Compound	Functional	Remark	Hole Schottky barrier [eV]
P21/m Pt6Si5(001) on P63mc BeO(0001)A	ML-r²SCAN+rVV10 with HSE06 band edges	this method failed a lab check	4.59
delafossite PtCoO2(0001)/antiperovskite Sr3BiN(110)	ML-r²SCAN+rVV10 with HSE06 band edges	this method failed a lab check	0.06
P63/mmc Mg(0001) on Fm-3m NaF(100)	ML-r²SCAN+rVV10 with HSE06 band edges	this method failed a lab check	6.47
tetragonal Zr9S2(110)/orthorhombic ZnSb(100)	ML-r²SCAN+rVV10 with HSE06 band edges	this method failed a lab check	0.17
monoclinic TiO(20-1)/cubic Rb2S(111)	ML-r²SCAN+rVV10 with HSE06 band edges	this method failed a lab check	3.01
trigonal ZrTe2(0001)/half-Heusler LiAlGe(110)	ML-r²SCAN+rVV10 with HSE06 band edges	this method failed a lab check	-0.07
P-3m1 Ti2O(0001) on R3c BiAlO3(11-20)	ML-r²SCAN+rVV10 with HSE06 band edges	this method failed a lab check	3.03
I41/amd YSi2(103) on Cmcm CaSO4(001)	ML-r²SCAN+rVV10 with HSE06 band edges	this method failed a lab check	4.71
hexagonal C(0001)/hexagonal Sc2O2S(0001)	ML-r²SCAN+rVV10 with HSE06 band edges	this method failed a lab check	1.52
hcp Er(0001)/orthorhombic SrSi6N8(010)	ML-r²SCAN+rVV10 with HSE06 band edges	this method failed a lab check; 4f levels left out	2.55
cubic HfN(100)/cubic TlBr(110)	ML-r²SCAN+rVV10 with HSE06 band edges	this method failed a lab check	2.27
P63/mmc Ti(0001) on 4H SiC(0001)A, fit 3	ML-r²SCAN+rVV10 with HSE06 band edges	this method failed a lab check	1.85
tetragonal Zr3Si(100)/orthorhombic V2MoO8(010)	ML-r²SCAN+rVV10 with HSE06 band edges	this method failed a lab check	2.16
Im-3m Fe(110) on Pnma YScO3(110)	ML-r²SCAN+rVV10 with HSE06 band edges	this method failed a lab check	3.86
R-3m Ti5Al2C3(0001) on R3m InGaZnO4(11-20)	ML-r²SCAN+rVV10 with HSE06 band edges	this method failed a lab check	3.20
TaN(10-11) [P-62m]/rhombohedral BaTiO3(11-20)	ML-r²SCAN+rVV10 with HSE06 band edges	this method failed a lab check	3.45
Pm-3m SrTl(110) on P21/c CaTiSiO5(100)	ML-r²SCAN+rVV10 with HSE06 band edges	this method failed a lab check	4.37
P21/c Pd7Se2(100) on C2/c CaGa4O7(110)	ML-r²SCAN+rVV10 with HSE06 band edges	this method failed a lab check	2.78
rhombohedral NiS(02-21)/cubic SrO(100)	ML-r²SCAN+rVV10 with HSE06 band edges	this method failed a lab check	1.67
cubic NiAl(110)/orthorhombic CuSbS2(001)	ML-r²SCAN+rVV10 with HSE06 band edges	this method failed a lab check	1.02
P63/mmc Ta4AlC3(0001) on R-3m KLuS2(0001)	ML-r²SCAN+rVV10 with HSE06 band edges	this method failed a lab check	0.13
hexagonal AuSn(10-11)/hexagonal BeO(10-10)	ML-r²SCAN+rVV10 with HSE06 band edges	this method failed a lab check	4.39
fcc Cu(100)/tetragonal Zn3P2(001)	ML-r²SCAN+rVV10 with HSE06 band edges	this method failed a lab check	0.38
hexagonal Hf5Si3(10-10)/orthorhombic Ca2Si(001)	ML-r²SCAN+rVV10 with HSE06 band edges	this method failed a lab check	0.30